Learned estimates of DFT results for real and hypothetical materials (not first-principles results):

Formula; Symmetry; Method; Estimated E_gap [eV]
MgCdH₄; Pnma, orthorhombic; ML-HSE06; 3.6
InMo(PO₄)₃; R3̄, rhombohedral; ML-HSE06; 2.9